ML estimates for known or invented materials:

compound & symmetry & method & crystallographic density D$_x$ [g/cm3] \\
\hline
YCo(BO$_3$)$_2$ & C2/c & ML-r²SCAN+U & 4.74 \\